Machine-learning estimates, not calculations

formula, case, method, migration barrier [eV]
InP, "interstitial Al (Al_{i}) diffusion, q=+1", estimated HSE, 1.28
ZnSe, "interstitial Si (Si_{i}) diffusion, q=+4", ML-estimated r²SCAN, 1.72
Rh, Rh-vacancy-assisted migration of Rh-site I, ML-r²SCAN, 1.75
Ge, "interstitial Hf (Hf_{i}) diffusion, q=+2", estimated HSE, 1.6